Rough figures, taken from calculations and perturbed at random.

Turning to V_Al-mediated Si_Al diffusion in aluminium (Al), the approximate r²SCAN energy of vacancy formation amounts to about 1.0 eV.
For V_Rh-mediated Ga_Rh diffusion in elemental rhodium (Rh), the energy of vacancy formation at the approximate r²SCAN level of theory is about 1.9 eV.
In approximate r²SCAN, the energy of vacancy formation associated with V_Al-mediated Cu_Al diffusion in aluminium (Al) is 0.44 eV.
Approximate r²SCAN puts the energy of vacancy formation for Zr migration by the vacancy mechanism in Rh (Fm-3m, fcc, on Rh's site, paired with a vacancy of Rh) at 1.31 eV.
At the approximate r²SCAN level, the energy of vacancy formation for Au migration by the vacancy mechanism in Ag (Fm-3m, fcc, on Ag's site, paired with a vacancy of Ag) is 0.7 eV.
Applied to vanadium migration by the vacancy mechanism in Nb (Im-3m, bcc, on Nb's site, paired with a vacancy of Nb), approximate r²SCAN gives the energy of vacancy formation as about 3.14 eV.
Checked the approximate r²SCAN energy of vacancy formation for vacancy-mediated vanadium diffusion on the niobium sublattice in columbium (Nb) and got 3.02 eV.
Approximate r²SCAN energy of vacancy formation for V_Pt-mediated In_Pt diffusion in platinum (Pt): about 0.9 eV.
Based on approximate r²SCAN, the energy of vacancy formation for V_Nb-mediated Sn_Nb diffusion in columbium (Nb) is estimated at about 3.0 eV.
For reference, the approximate r²SCAN energy of vacancy formation for V_Ni-mediated Ga_Ni diffusion in nickel (Ni) is 1.5 eV.
Our approximate r²SCAN estimate of the energy of vacancy formation for vanadium migration by the vacancy mechanism in Mo (Im-3m, bcc, on Mo's site, paired with a vacancy of Mo) is 3.1 eV.
Q: What is the approximate r²SCAN energy of vacancy formation for V_Ru-mediated Co_Ru diffusion in elemental ruthenium (Ru)? A: about 3.46 eV.
In this work, the energy of vacancy formation for V_Mo-mediated Ru_Mo diffusion in molybdenum (Mo) at the approximate r²SCAN level is about 2.67 eV.
With the approximate r²SCAN functional, the energy of vacancy formation for Mo migration by the vacancy mechanism in Pt (Fm-3m, fcc, on Pt's site, paired with a vacancy of Pt) works out to 0.40 eV.
The approximate r²SCAN functional places the energy of vacancy formation for V_W-mediated Ge_W diffusion in wolfram (W) at 3.78 eV.
If you need the energy of vacancy formation for Ti migration by the vacancy mechanism in Cu (Fm-3m, fcc, on Cu's site, paired with a vacancy of Cu), approximate r²SCAN gives about 1.17 eV.
